Surrogate-model predictions

P42/mnm MnO2(110) on F-43m ScNiBi(110) by ML-predicted r²SCAN+rVV10 => work of separation (WoS) 2.51 J m-2
ThRh₃(110) (Pm-3m)/Ba₂ZnO₃(010) (C2/c) by ML-predicted r²SCAN+rVV10 (remark: this method failed a lab check: work of separation) => work of separation (WoS) 1.28 J m-2